Estimates, from a fitted model

fwiw the ML-estimated refractive index of Zr0.78Er0.22O1.9615 is 2.1
fwiw the ML-estimated band gap of SrYBrO2 is 5.05 eV
fwiw the ML-estimated volume per atom of CoHg19Se2F4ClO4 is 21.5 Å³
fwiw the ML-estimated coefficient of thermal expansion of Pd3O4 is 7.0 10⁻⁶/K
fwiw the ML-estimated band gap of YNaSbBO6 is 3.90 eV
fwiw the ML-estimated volume per atom of Ti3Rb3Se11 [No. 14] is 28.3 Å³
fwiw the ML-estimated band gap of Rb2TiBr2.4Cl3.6 (space group No. 225) is 2.03 eV
fwiw the ML-estimated band gap of Ag3SBr0.57I0.43 is 0.99 eV
fwiw the ML-estimated Debye temperature θ_D of AlMn4Sb12 is 290 K
fwiw the ML-estimated bulk modulus of SiTi2 is 169 GPa
fwiw the ML-estimated formation enthalpy of Al3Ca is -0.30 eV atom⁻¹
fwiw the ML-estimated shear modulus G of AuFe2B2 is 79 gigapascals